Estimates, from a fitted model

# ML-estimated E_g [eV]; ML-estimated energy of formation [eV/atom]; ML-estimated Debye temperature Θ_D [K]; ML-estimated bulk modulus B [GPa]; ML-estimated linear thermal expansion coefficient [10⁻⁶/K]
GdAg₉Te₆ is 0.54 -0.37 150 52 18.2
Er₂BP₃O₁₂ is 7.93 -3.1 493 100 8.6
TlLaCdSe₃ is 1.94 -1.2 164 32 12.3
CdGa₁.₄Al₀.₆Se₄ is 2.65 -0.8 229 43 8.7
YAgSe₂ is 1.86 -1.4 215 54 13.0
LiBiS₂O₈ is 4.21 -1.6 344 49 15.0
NiBr₃ is 1.24 -0.56 166 20 28.6
CsNa2As (Fm-3m) is 0.77 -0.50 173 21 35.2